Machine-learning estimates, not calculations

We ran ML-estimated HSE06 on the Ge_In-Mn_i complex in cubic InP [F-43m] (remark: shallow levels aren't counted) and found that its ε(+1/0) measured down from the conduction band edge is 0.05 eV.
When vanadium at an interstitial site paired with substitutional Mg on the Al site in alpha-Al<sub>2</sub>O<sub>3</sub> is calculated with ML-estimated HSE (remark: shallow levels aren't counted), the (2+/+) double donor level below the conduction band is 5.33 eV.
When a nearest-neighbor pair of a H interstitial and P on the O site in rutile TiO2 [P42/mnm] is calculated with surrogate HSE06 (remark: shallow levels aren't counted), the +8/+6 level below the conduction band minimum is 2.1 eV.
When Mg on Sn's site next to P on Sn's site in rutile SnO2 is calculated with estimated HSE06 (remark: shallow levels aren't counted), the CBM-referenced depth of ε(+2/+1) is 2.69 eV.
When the nearest-neighbour configuration of F substituting for C and Cl occupying one C site in 4H-SiC is calculated with surrogate HSE06 (remark: shallow levels aren't counted), the CBM-referenced depth of ε(0/-1) is 0.23 eV.
We ran ML-predicted HSE06 on the V_Zn-F_i pair in wurtzite ZnO [P63mc] (remark: shallow levels aren't counted) and found that its +1/0 level below the conduction band minimum is 2.18 eV.
We ran surrogate HSE06 on the Cl_O-Co_i pair in MgO [Fm-3m] (remark: shallow levels aren't counted) and found that its ε(+2/+1) measured down from the conduction band edge is 1.68 eV.
We ran ML-HSE06 on Ta on W's site next to interstitial S in tungstenite (WS2) [P63/mmc] (remark: shallow levels aren't counted) and found that its ε(0/-1) measured down from the conduction band edge is 1.25 eV.
We ran ML-HSE06 on Hf on Ga's site next to interstitial Co in wurtzite GaN [P63mc] (remark: shallow levels aren't counted) and found that its energy of the +3/+2 transition below the conduction band bottom is 2.41 eV.
We ran ML-predicted HSE06 on W in place of one Ga atom next to an O atom at an interstitial site in β-Ga2O3 [C2/m] (remark: shallow levels aren't counted) and found that its CBM-referenced depth of ε(+1/0) is 1.22 eV.
We ran surrogate HSE06 on the Ga_S substitutional defect adjacent to As substituting for S in 2H-MoS2 (remark: shallow levels aren't counted) and found that its charge transition level (+1/0) below the conduction band minimum is 1.37 eV.
We ran estimated HSE06 on the nearest-neighbour configuration of one Mg atom in place of a host Ge atom and K on the Ge sublattice in α-quartz GeO2 [P3121] (remark: shallow levels aren't counted) and found that its -2/-3 transition level relative to the CBM (downward) is 1.96 eV.
When Cu on Ga's site next to Mg on Ga's site in zinc-blende GaAs is calculated with ML-HSE06 (remark: shallow levels aren't counted), the CBM-referenced depth of ε(-1/-2) is 0.92 eV.
When one Ge atom in place of a host Al atom adjacent to the Ta_Al substitutional defect in wurtzite AlN is calculated with surrogate HSE06 (remark: shallow levels aren't counted), the distance of the 0/-1 level below the conduction band is 0.85 eV.
We ran ML-predicted HSE06 on tellurium at an oxygen site next to a beryllium interstitial in Cu2O [Pn-3m] (remark: shallow levels aren't counted) and found that its +1/0 transition level relative to the CBM (downward) is 0.66 eV.
We ran estimated HSE06 on the Ge-on-B substitution with substitutional In on the B site as its nearest neighbour in hexagonal BN (remark: shallow levels aren't counted) and found that its transition level below conduction band (+1/0) is 2.35 eV.